According to ML-r2SCAN+rVV10 on a learned potential's paths, Cr migration by the vacancy mechanism in Ag2CrZr2S6 [C2/m] (path: the easiest) has a migration energy of 1.31 eV.

At the ML-r2SCAN and HSE06 level, La3LuO6 [C2/m, monoclinic] shows a low-frequency dielectric constant of 20.2.

According to ML-HSE06 + SOC, an In0.3125Ga0.6875Sb/InP heterostructure (substrate: GaSb(001)) (remark: this method failed a lab check) has a valence band lineup (In0.3125Ga0.6875Sb measured from InP) of 0.92 eV.

At the ML-r2SCAN+rVV10 with HSE06 band edges level, monolayer GeS on Rh(100) (remark: this method failed a lab check) shows an n-type SBH of 0.76 eV.